Formula; Space group; Functional; Remark; Result
triclinic C3H9Li2NO7S; P-1; ML-HSE06; -; estimated band gap 6.80 eV
PtTe/zinc selenide (001) contact; -; ML-r²SCAN with HSE06 band edges; this method failed a lab check; electron barrier 1.66 eV
tetragonal PdRu4Zr5; P4/mmm; ML-r²SCAN; -; bulk modulus 180 GPa
largely disordered Y3Mg on amorphous HfSiO4; -; ML-r²SCAN; a learned potential made the glass; unrelaxed work of separation 3.46 J/m²